Estimates for ideal, clean interfaces

Formula	Method	Remark	Result
Pm-3m LaSn3(110) on Fm-3m ZrN(100)	ML-estimated r2SCAN+rVV10	-	separation work 1.45 J m-2
film of Cmcm CaAg(010) on P-62m palladium silicide (10-10)	ML-estimated r2SCAN+rVV10	-	separation work 2.24 J m-2
film of Fm-3m titanium carbide (100) on Im-3m tantalum(100)	ML-estimated r2SCAN+rVV10	-	separation work 3.95 J m-2
sodium(110) on top of β-silicon nitride-type silicon nitride (10−10)	ML-estimated r2SCAN+rVV10	this method failed its lab check	ideal work of separation (W_sep) 1.21 J m-2
P21/m TaSe3(001) on Pm-3m HoRh(100)	ML-estimated r2SCAN+rVV10	-	separation work 2.57 J m-2
Cmcm TiSi2(010) on Pbam Bi2Al4O9(001)	ML-estimated r2SCAN+rVV10	this method failed a lab check: work of separation	separation work 1.35 J m-2
film of P63/mmc hafnium(10-11) on Fm-3m PtIn2(110)	ML-estimated r2SCAN+rVV10	-	separation work 2.99 J m-2
film of P3121 selenium(10-10) on I4/mmm Cs2HgO2(101)	ML-estimated r2SCAN+rVV10	-	separation work 0.28 J m-2
film of Pm-3m YbIn(100) on I-43d yttrium sesquicarbide (100)	ML-estimated r2SCAN+rVV10	-	separation work 2.35 J m-2
Fm-3m Ag(100) on I4/mcm RbN3(101)	ML-estimated r2SCAN+rVV10	this method failed a lab check: work of separation	separation work 0.4 J m-2
P63/mmc Li3As(0001) on Immm CsS(010)	ML-estimated r2SCAN+rVV10	-	separation work 0.35 J m-2
film of R3m Sb2TeSe2(0001) on P21/m vanadium pentoxide (001)	ML-estimated r2SCAN+rVV10	-	separation work 0.32 J m-2